Surrogate-model predictions

At the estimated HSE06 level, Fe on the In site next to a Ga_In substitution in zinc-blende InP [F-43m] (remark: shallow levels aren't counted) shows a (0/-1) level measured from the valence band maximum of 0.73 eV.

At the ML-predicted HSE06 level, the Al_In-S_O complex in bixbyite In2O3 (remark: shallow levels aren't counted) shows a +2/0 ionization level above the VBM of 1.75 eV.

According to ML-HSE06, an interstitial Be atom as a nearest neighbour of a single Sn atom replacing Zr in monoclinic ZrO2 [P21/c] (remark: shallow levels aren't counted) has a ε(+2/0) referenced to the valence band edge of 3.54 eV.

At the ML-predicted HSE06 level, a complex of B on the In site and P at an O site in InGaZnO4 [P2/m] (an ordered alloy) (remark: shallow levels aren't counted) shows a location of ε(0/-1) above the valence band edge of 2.3 eV.